- Nb3Au2 on β-Ga2O3(010): ML-r2SCAN with HSE06 band edges (remark: this method failed a lab check) hole barrier height 3.94 eV
- Ir2PdTi [No. 123]: ML-DFT-r2SCAN interband ε2 averaged over 800–2500 nm 33.9
- OsSi2W5 [No. 119]: ML-DFT-r2SCAN real part of the relative permittivity at 633 nm 6.8
- Br8Ge3Mg [No. 166], selenium dopant on a bromine site: ML-r2SCAN+rVV10, against HSE06's band edges deepest defect energy level (above the VBM or below the CBM, whichever is closer) 0.91 eV
- yttrium trichloride (YCl3) [No. 194], (0001) facet: ML-DFT-r2SCAN mean of the two principal surface stresses (tension positive) 0.02 N/m
- Ga7Mn3 [No. 229]: ML-DFT-r2SCAN real part of the relative permittivity at 633 nm 4.5
- Sr2CuIBr6 [I4/m]: ML-DFT-r2SCAN 400–700 nm absorption cross section per volume of a sphere in water in the small-particle limit 6.86 μm²/μm³
- CeIn6Zr [No. 123]: ML-r2SCAN+rVV10 mass density 8.02 g/cm³
- Au2ZrGe [P63/mmc]: ML-DFT-r2SCAN interband ε2 averaged over 800–2500 nm 30.8
- LaMg2P2 [P4/nmm]: ML-DFT-r2SCAN interband ε2 averaged over 800–2500 nm 5.1
- Sr5Si2Sn6Ir6Ru2 [C2/m]: ML-DFT-r2SCAN imaginary dielectric function ε2 (interband only) at 1 eV 28.9
- K4S6ScSe2Y3 [No. 143]: ML-DFT-r2SCAN highest longitudinal piezoelectric constant e 0.13 C/m2